1. single-layer germanium monosulfide/PtTe interface: ML-r2SCAN+rVV10 with HSE06 band edges (remark: this method failed a lab check) electron barrier 1.56 eV
2. single-layer tungsten diselenide/hafnium nitride (100) interface: ML-r2SCAN+rVV10 with HSE06 band edges (remark: this method failed a lab check) electron barrier 0.42 eV
3. monolayer HfS2 on NiSi2(111): ML-r2SCAN+rVV10 with HSE06 band edges (remark: this method failed a lab check) electron barrier 0.35 eV
4. monolayer Bi2Te3 on RuO2(110): ML-r2SCAN+rVV10 with HSE06 band edges (remark: this method failed a lab check) electron barrier -0.15 eV
5. single-layer bismuth telluride/lead(110) interface: ML-r2SCAN+rVV10 with HSE06 band edges (remark: this method failed a lab check) electron barrier -0.77 eV
6. monolayer PdSe2 on Mo(110): ML-r2SCAN+rVV10 with HSE06 band edges (remark: this method failed a lab check) electron barrier 1.12 eV
7. single-layer h-BN/tantalum disulfide interface: ML-r2SCAN+rVV10 with HSE06 band edges (remark: this method failed a lab check) electron barrier 3.99 eV
8. single-layer gallium telluride/magnesium(0001) interface: ML-r2SCAN+rVV10 with HSE06 band edges (remark: this method failed a lab check) electron barrier 0.44 eV